Output of a DFT surrogate for materials that may not exist (not calculations).

Ru3Ni2Al3 (P-62m) by ML-r2SCAN => universal anisotropic index 0.45